formula	method	remark	electron barrier from the first layer into the second [eV]
Si0.96875Sn0.03125/Si0.71875Ge0.28125 on Si0.5Ge0.5(001)	ML-HSE06 with spin–orbit coupling	this method failed a lab check	0.17
InAs1−xSbx (x = 0.125)–InP heterointerface (substrate: Zn0.8125Mg0.1875Te(001))	ML-HSE06 with spin–orbit coupling	this method failed a lab check	0.46
GaSb/In0.4375Al0.5625As on InP(001)	ML-HSE06 with spin–orbit coupling	this method failed a lab check	-0.30
AlxGa1−xAs (x = 0.125)–In0.5Al0.25Ga0.25As0.25P0.75 heterointerface (substrate: GaAs(001))	ML-HSE06 with spin–orbit coupling	this method failed a lab check	0.13
Al0.0625Ga0.9375As/In0.125Al0.375Ga0.5As on Ge(001)	ML-HSE06 with spin–orbit coupling	this method failed a lab check	0.20
In0.125Al0.6875Ga0.1875As/In0.125Al0.3125Ga0.5625As on Al0.75Ga0.25As(001)	ML-HSE06 with spin–orbit coupling	this method failed a lab check	-0.11
In0.4375Ga0.5625Sb/In0.125Al0.6875Ga0.1875Sb on GaSb(110)	ML-HSE06 with spin–orbit coupling	this method failed a lab check	0.47
Si1−xGex (x = 0.25)–In0.1875Al0.8125As0.5P0.5 heterointerface (substrate: Si0.75Ge0.25(001))	ML-HSE06 with spin–orbit coupling	this method failed a lab check	0.13
Si1−xGex (x = 0.6875)–AlxGa1−xAs (x = 0.6875) heterointerface (substrate: GaAs(110))	ML-HSE06 with spin–orbit coupling	this method failed a lab check	0.24
AlAs1−xSbx (x = 0.9375)–GaAs1−xSbx (x = 0.375) heterointerface (substrate: InAs(001))	ML-HSE06 with spin–orbit coupling	this method failed a lab check	-0.96
In0.5Al0.0625Ga0.4375As–InxAl1−xAs (x = 0.6875) heterointerface (substrate: In0.125Al0.875As(001))	ML-HSE06 with spin–orbit coupling	this method failed a lab check	0.16
AlxGa1−xP (x = 0.3125)–AlAs1−xPx (x = 0.6875) heterointerface (substrate: GaAs(001))	ML-HSE06 with spin–orbit coupling	this method failed a lab check	-0.17
InxAl1−xSb (x = 0.1875)–HgxZn1−xTe (x = 0.25) heterointerface (substrate: GaSb(001))	ML-HSE06 with spin–orbit coupling	this method failed a lab check	-0.34
InxGa1−xAs (x = 0.5625)–In0.375Ga0.625As0.8125Sb0.1875 heterointerface (substrate: GaAs0.8125Sb0.1875(110))	ML-HSE06 with spin–orbit coupling	this method failed a lab check	0.11
In0.375Al0.625As0.625Sb0.375/In0.125Al0.875As0.4375Sb0.5625 on In0.375Al0.625Sb(110)	ML-HSE06 with spin–orbit coupling	this method failed a lab check	0.43
CdS1−xSex (x = 0.8125)–GaAs heterointerface (substrate: InP(001))	ML-HSE06 with spin–orbit coupling	this method failed a lab check	0.27
CdSe–Si1−xGex (x = 0.9375) heterointerface (substrate: InP(001))	ML-HSE06 with spin–orbit coupling	this method failed a lab check	0.21
In0.25Al0.125Ga0.625N/Al0.875Ga0.125N on GaN(0001)	ML-HSE06 with spin–orbit coupling	this method failed a lab check	1.62
AlxGa1−xSb (x = 0.5625)–CdSe heterointerface (substrate: GaSb(001))	ML-HSE06 with spin–orbit coupling	this method failed a lab check	-1.16
In0.25Ga0.75As/In0.4375Al0.5625As0.75P0.25 on In0.375Al0.625As(001)	ML-HSE06 with spin–orbit coupling	this method failed a lab check	0.64
AlAs1−xSbx (x = 0.375)–In0.125Al0.625Ga0.25As heterointerface (substrate: GaAs(001))	ML-HSE06 with spin–orbit coupling	this method failed a lab check	0.23
AlxGa1−xSb (x = 0.875)–ZnxCd1−xSe (x = 0.0625) heterointerface (substrate: AlAs0.25Sb0.75(110))	ML-HSE06 with spin–orbit coupling	this method failed a lab check	-1.10
Ge1−xSnx (x = 0.03125)–Si0.25Ge0.6875Sn0.0625 heterointerface (substrate: Si(001))	ML-HSE06 with spin–orbit coupling	this method failed a lab check	-0.13
Al0.6875Ga0.3125As0.3125Sb0.6875–InxGa1−xSb (x = 0.8125) heterointerface (substrate: Al0.4375Ga0.5625Sb(001))	ML-HSE06 with spin–orbit coupling	this method failed a lab check	-0.47
In0.125Al0.875As0.375Sb0.625–ZnxMg1−xTe (x = 0.3125) heterointerface (substrate: GaSb(110))	ML-HSE06 with spin–orbit coupling	this method failed a lab check	0.33
AlxGa1−xAs (x = 0.1875)–CdxMg1−xS (x = 0.625) heterointerface (substrate: In0.0625Al0.9375As(001))	ML-HSE06 with spin–orbit coupling	this method failed a lab check	-0.34
Al0.875Ga0.125As0.75P0.25–HgxZn1−xTe (x = 0.0625) heterointerface (substrate: GaAs(001))	ML-HSE06 with spin–orbit coupling	this method failed a lab check	0.39
HgxMg1−xS (x = 0.125)–AlxGa1−xAs (x = 0.125) heterointerface (substrate: GaAs(001))	ML-HSE06 with spin–orbit coupling	this method failed a lab check	0.08
Zn0.3125Cd0.6875Te/CdTe on ZnTe(001)	ML-HSE06 with spin–orbit coupling	this method failed a lab check	-0.14
In0.625Ga0.375As0.875Sb0.125–In0.0625Al0.5625Ga0.375As heterointerface (substrate: Si0.5Ge0.5(110))	ML-HSE06 with spin–orbit coupling	this method failed a lab check	0.64
AlxGa1−xP (x = 0.6875)–InxGa1−xAs (x = 0.3125) heterointerface (substrate: Ge(110))	ML-HSE06 with spin–orbit coupling	this method failed a lab check	-0.22
AlAs1−xPx (x = 0.4375)–Al0.1875Ga0.8125As0.5P0.5 heterointerface (substrate: GaAs(001))	ML-HSE06 with spin–orbit coupling	this method failed a lab check	0.35